# ML estimates (not simulated directly)

ML-r2SCAN predicts that Cu1 Ga3 Mg2 Sr1 Zn1 (I-4m2) has an optical reflectivity R at 650 nm of 54.6 %.